Estimates, from a fitted model

# ML-estimated average atomic volume [Å³]; ML-estimated formation enthalpy per atom [eV/atom]
ThRb3I7 | 46.3, -1.59
NpCu2Bi2 (No. 139) | 22.8, -0.22
ThSiAu2 | 20.3, -0.68
K9U6BiO20.4S3.6 | 18.39, -2.71
UNi2HgO6 | 12.17, -1.91
U2CrIn2H2O11 | 12.19, -2.45
AgUCH2N2O8 | 12.65, -1.20
KUN5ClO11 | 15.32, -0.92
Th2PtN3Cl3 | 19.28, -1.62
NaUF5 (No. 14) | 14.02, -3.75
Ag2U4W4O25 | 14.84, -2.51
RbUAlP2O10 | 15.06, -2.93
Y3Pa2S8Br | 22.8, -2.11
PoGe | 29.0, -0.15
Pu11Te8 | 29.2, -1.28
Na2U5MoO19 | 15.42, -2.93
KU4V2.94Ge0.06O20 | 15.84, -2.90
NpWO | 15.34, -1.52
NiNp2F9 | 13.89, -3.53
RbU2H5O4 | 13.04, -1.77
Np2BiTe6 | 31.5, -0.80
USi2Ru3 | 15.25, -0.69
HfTh4H10Br3N (No. 2) | 15.15, -1.05
PaBiO4 | 13.85, -2.85